| formula | symmetry | functional | cohesive energy (E$_{coh}$) [eV/atom] |
|---|---|---|---|
| NaRbMoSeS2 | P1 | ML-r2SCAN+rVV10 | 3.9 |
| Rh$_{2}$ZnV | P4/mmm | ML-r2SCAN+rVV10 | 5.0 |
| Nb$_{4}$Si | P4bm | ML-DFT (r2SCAN) | 6.4 |
| W$_{2}$AgBaO$_{8}$ | C2/c | ML-DFT (r2SCAN) | 5.8 |